{"compound": "non-crystalline Zr0.76Sr0.24O0.97N0.52", "method": "ML-r2SCAN+rVV10", "remark": "a learned potential made the glass", "elastic modulus (E) [GPa]": 111}
{"compound": "bilayer of CrP₂S₇", "method": "ML-r2SCAN+rVV10", "remark": "this method failed a lab check", "energy per unit area required to separate the layers [J m-2]": 0.222}